Update: CsHf3F9 (space group No. 162) ML-estimated c-axis lattice constant is 7.29 Å.

ML-estimated lattice constant c of I41/amd Er4Ge2Te3O7 at 300 K: 3.18 Å